1. amorphous SiTeOx (Si:Te = 51:49): ML-r2SCAN+rVV10 (remark: a learned potential made the glass) density (d) 4.1 g/cc
2. Cs₂Y₂Bi₂S (space group I4/mmm): ML-r2SCAN+rVV10 plasma frequency ωp 1.2 eV